Compound & Symmetry & Case & Functional & Remark & Result \\
\hline
BaSr3Al8 & P3m1, No. 156 & (01-13) facet & ML-r2SCAN & - & WF 2.91 eV \\
crystalline MoV–a-HfO2 interface & - & - & ML-r2SCAN & a learned potential made the glass & work of separation with slabs frozen at the interface geometry 2.90 J m-2 \\
ScCo6P4 & P-6m2 & (20-21) surface & ML-r2SCAN & - & r²SCAN ΔE_ads(O) -1.35 eV \\
K(110) on LiF(001) (rock salt structure) & - & - & ML-r²SCAN+rVV10 & this method failed a lab check & work of separation 0.19 J m-2 \\
TiAlSi3Ir & Pnma, No. 62 & (0 0 1) facet & ML-PBEsol & - & WF 4.32 eV \\
Ni(001) on Al2SiO5(101) (andalusite structure) & - & - & ML-r²SCAN+rVV10 with HSE06 band edges & - & electron Schottky barrier 2.90 eV \\
crystalline PdAu–a-ZrO2 interface & - & - & ML-r2SCAN & a learned potential made the glass; this method failed a lab check & effective workfunction Φ_eff 5.11 eV \\
Ru(0001)/Zr-terminated CaZrO3(010) stack & - & - & ML-r²SCAN+rVV10 with HSE06 band edges & - & electron Schottky barrier 2.37 eV \\
Ba3SnO4 & Cm, No. 8 & - & ML-r2SCAN & - & formation enthalpy -2.46 eV/atom \\
AsW3N6 & P63/mcm, No. 193 & (21-30) facet & ML-r2SCAN & - & surface formation energy 1.05 J m-2 \\
YInO3 (yttrium indium oxide) & P63cm, No. 185 & Zn_In, at the allowed chemical potentials that minimize its formation energy & ML-r²SCAN with HSE06 band edges & further charges may be stable & formation energy for E_F in the middle of the band gap 0.92 eV \\
amorphous SnO₂–CaO–In₂O₃ (44.2 mol% SnO₂, 39.5 mol% CaO, 16.3 mol% In₂O₃) & - & - & ML-r²SCAN+rVV10 & a learned potential made the glass & formation energy -2.17 eV/atom \\
amorphous SiO2/HfO2 with an oxide layer of 75% Nb and 25% Ti & - & - & ML-r2SCAN & a learned potential made the glass; this method failed a lab check; the HfO2 is largely crystalline & ΔV_th -0.199 V \\
YScSb2 & Fm-3m, No. 225 & - & ML-r²SCAN+rVV10 & - & incompressibility 69 GPa \\
K in W at 400 K & - & - & ML-r2SCAN & - & free energy change per solute atom on segregation from the bulk to grain boundaries -2.72 eV \\
Sc3Ru3CaSn2 & P-62m, No. 189 & - & ML-r2SCAN & - & plasma frequency 3.29 eV \\
amorphous La51Hf33B16 oxide & - & - & ML-r²SCAN+rVV10 & a learned potential made the glass & density (d) 6.86 g cm⁻³ \\
BaMgOsGa2 & P4/mmm, No. 123 & - & ML-r2SCAN & - & plasma frequency 2.73 eV \\
CaLaAu4 & Imm2, No. 44 & (1 0 1) facet & ML-PBEsol & - & surface formation energy 0.86 J m-2 \\
PrN(100)/BaMg2P2(0001) heterojunction & - & - & ML-r²SCAN+rVV10 with HSE06 band edges & 4f levels left out & valence band offset ΔE_v (positive if lower in BaMg2P2) 0.04 eV \\
amorphous Hf43Ta31Si26 oxide & - & - & ML-r2SCAN & a learned potential made the glass & ε_s 12.8 \\
TlSbBe2O6 & Pna21, No. 33 & - & ML-r2SCAN & without LO-TO splitting & maximum zone-center phonon frequency (no LO-TO splitting) 905 cm⁻¹ \\
InAs/Al0.3125Ga0.6875As0.0625Sb0.9375 heterostructure, pseudomorphic on GaSb(001) & - & - & ML-HSE06 + spin-orbit coupling & this method failed a lab check & valence band offset ΔE_v (positive if lower in Al0.3125Ga0.6875As0.0625Sb0.9375) -0.43 eV \\
Pt4Au5P & P-3m1, No. 164 & - & ML-r2SCAN & - & incompressibility 181 GPa \\